Machine-learning estimates, not calculations

Calculations on a Cl–K defect pair (Cl_i–K_i) in alpha-aluminum oxide with surrogate HSE yield a pair binding energy (Fermi energy at mid-gap, > 0 is attractive) of 0.39 eV.
With ML-predicted HSE, we obtain for an Ag–vacancy defect pair (Ag_Si–V_C) in 4H-silicon carbide in P6_3mc a pair binding energy (Fermi energy at mid-gap, > 0 is attractive) of 4.4 eV.
With surrogate HSE, we obtain for a H–Li defect pair (H_i–Li_i) in gallium nitride (GaN) a pair binding energy (neutral defects, > 0 is attractive) of 1.75 eV.
Calculations on a Hf–Sb defect pair (Hf_Si–Sb_Si) in alpha-quartz silica in P3_221 with ML-estimated HSE yield a pair binding energy (Fermi energy at the valence band edge, > 0 is attractive) of 0.06 eV.